Estimates for ideal, clean interfaces

Q: What does surrogate r2SCAN+rVV10 give for cubic TaRuSb(110) with a cubic Ni3Si(110) overlayer (remark: this method failed a lab check: work of separation)?
A: The work of separation is 4.19 J/m².

Task: estimate the surrogate r2SCAN+rVV10 result for hexagonal BN(0001) with a tetragonal Sn(100) overlayer (remark: this method failed a lab check: work of separation).
Answer: work of separation 0.36 J/m²

Q: What does surrogate r2SCAN+rVV10 give for cubic Al(111) with a rhombohedral Ni3Se2(10-11) overlayer?
A: The work of separation is 1.46 J/m².

Task: estimate the surrogate r2SCAN+rVV10 result for Pm-3m HoRh(111) on R-3m PtCoO2(0001).
Answer: work of separation 5.07 J/m²

Task: estimate the surrogate r2SCAN+rVV10 result for P42/mnm IrO2(101) on R-3m B6O(0001) (remark: this method failed a lab check: work of separation).
Answer: work of separation 4.81 J/m²

Task: estimate the surrogate r2SCAN+rVV10 result for orthorhombic V6Si5(110) with a cubic YZn(110) overlayer.
Answer: work of separation 3.02 J/m²

Task: estimate the surrogate r2SCAN+rVV10 result for cubic ZrMo2(100) with a tetragonal InBi(001) overlayer.
Answer: work of separation 2.51 J/m²

Q: What does surrogate r2SCAN+rVV10 give for hexagonal MoSe2(0001) with a rhombohedral La4Ti3O12(0001) overlayer?
A: The work of separation is 0.46 J/m².

Q: What does surrogate r2SCAN+rVV10 give for tetragonal Ba2HfS4(101) with a cubic HfO2(111) overlayer?
A: The work of separation is 0.59 J/m².

Task: estimate the surrogate r2SCAN+rVV10 result for cubic LaMg(110) with a cubic ScAl3(111) overlayer.
Answer: work of separation 2.01 J/m²

Task: estimate the surrogate r2SCAN+rVV10 result for hexagonal Ta3AlC2(0001) with a cubic ErMg(110) overlayer.
Answer: work of separation 3.38 J/m²

Task: estimate the surrogate r2SCAN+rVV10 result for tetragonal LiOH(001) with a cubic Sr3SnO(110) overlayer (remark: this method failed a lab check: work of separation).
Answer: work of separation 0.62 J/m²

Task: estimate the surrogate r2SCAN+rVV10 result for tetragonal AlInP2(100) [zincblende (110)] with an orthorhombic KAuO2(010) overlayer.
Answer: work of separation 0.26 J/m²

Task: estimate the surrogate r2SCAN+rVV10 result for orthorhombic NbB(001) with a rhombohedral NiS(11-20) overlayer.
Answer: work of separation 2.94 J/m²

Task: estimate the surrogate r2SCAN+rVV10 result for monoclinic NbSe3(10-1) with a trigonal HfTe2(0001) overlayer.
Answer: work of separation 0.26 J/m²

Q: What does surrogate r2SCAN+rVV10 give for cubic Au(100) with a cubic SrHg(110) overlayer?
A: The work of separation is 2.3 J/m².

Q: What does surrogate r2SCAN+rVV10 give for Pm-3m AuZn(111) on Fm-3m Co2MnSi(111)?
A: The work of separation is 3.31 J/m².

Task: estimate the surrogate r2SCAN+rVV10 result for tetragonal Hf2Si(211) with a tetragonal Zr2Si(211) overlayer.
Answer: work of separation 3.83 J/m²

Q: What does surrogate r2SCAN+rVV10 give for P31c Si3N4(10-10) on F-43m AlAs(110)?
A: The work of separation is 2.04 J/m².

Q: What does surrogate r2SCAN+rVV10 give for tetragonal ScPO4(100) with a cubic CoSi2(111) overlayer (remark: this method failed a lab check: work of separation)?
A: The work of separation is 0.57 J/m².

Q: What does surrogate r2SCAN+rVV10 give for P4/mmm CoPt(001) on Cmcm Pd3Te2(110)?
A: The work of separation is 2.9 J/m².

Q: What does surrogate r2SCAN+rVV10 give for Pm-3n Nb3Au(110) on Fm-3m Au(110)?
A: The work of separation is 4.16 J/m².

Q: What does surrogate r2SCAN+rVV10 give for the TiAl(101)/KBr(001) interface (remark: this method failed a lab check: a work of adhesion's change between two substrates)?
A: The work of separation is 0.49 J/m².

Task: estimate the surrogate r2SCAN+rVV10 result for tetragonal SnO2(110) with a tetragonal WB(001) overlayer (remark: this method failed a lab check: work of separation).
Answer: work of separation 1.54 J/m²